## Ni5CoInCaBa2P3 (space group P4/nmm)
ML-DFT-r2SCAN results
⟨ε2^inter⟩ (800–2500 nm): 26.9